| Formula | Symmetry | Theory | Predicted VBM–CBM gap [eV] |
|---|---|---|---|
| Be4BO4N | R3m | ML-r2SCAN | 7.00 |